None of the values below was calculated or measured; each is a machine-learned estimate of what the named method would yield. Some random noise has been added.

Within estimated HSE06, the binding energy (energy released when two neutral defects form a neutral pair) for the Cr_i defect as a nearest neighbour of one Te atom in place of a host Si atom in Si (Fd-3m) comes to about 0.4 eV.
Entry for a vacancy whose nearest neighbours include two Zn and one Sn in germanium (remark: all defects neutral): estimated HSE06 cumulative binding energy = 2.94 eV.
Question: For SiGe, ordered as zinc blende (the real alloy is random) containing B on the Ge sublattice and Ni on the Si sublattice as nearest neighbours, what is the binding energy (neutral pair relative to its separate neutral parts, positive if bound) in estimated HSE06? Answer: -0.09 eV.
As for Sc at a site normally held by Si with one Al atom in place of a host Si atom as its nearest neighbour in SiGe, ordered as zinc blende (the real alloy is random), the complex binding energy (sum of the two neutral formation energies minus that of the neutral pair) with estimated HSE06 comes out at 0.7 eV.
For Mn at an interstitial site and one Re atom in place of a host Si atom in adjacent positions in the silicon lattice (remark: all defects neutral), the estimated HSE06 defect-defect binding energy is 2.3 eV.
The entry for one Mg atom in place of a host Ge atom and Cr occupying one Si site side by side in SiGe, ordered as zinc blende (the real alloy is random) (remark: all defects neutral) records the estimated HSE06 binding energy as about 1.1 eV.
For substitutional Ni and Ga occupying one Ge site on neighbouring sites in germanium, we find the estimated HSE06 binding energy (separated minus paired, all defects neutral) to be 0.1 eV.
[estimated HSE06] The defect binding energy (pair and separate parts all uncharged, positive means bound) for the 1NN complex of O on a host lattice site with interstitial Cu in silicon is about 1.4 eV.
